Estimated by a model fitted to DFT

crystal & method & remark & W$_{sep}$ [J m⁻²] \\
\hline
Al(001) on SnO(001) (litharge structure) & ML-r2SCAN+rVV10 & this method failed a lab check: a work of adhesion's change between two substrates & 0.55 \\